{"compound": "CuNb2O6", "space_group": "I222", "method": "ML-r²SCAN", "Tr(κ_L)/3 of the isotopically pure material at 300 K (BTE, r2SCAN functional) [W/m·K]": 5.4}
{"compound": "junction between Ba0.5Sr0.5HfO3 and lead zirconate, (001) orientation, at the in-plane lattice constant of YInO3", "method": "an ML model of a dielectric-dependent hybrid + SOC", "remark": "this method failed a lab check", "conduction band offset (second layer relative to the first layer) [eV]": -1.39}
{"compound": "non-crystalline Ni0.69H0.31 (density 2.140 g/cm³)", "method": "ML-r²SCAN", "remark": "a learned potential made the glass", "ε(0)": 14.7}
{"compound": "body-centered cubic elemental tantalum", "system": "W in dilute solid solution", "method": "ML-r²SCAN", "solution energy relative to the elemental solute [eV]": -0.17}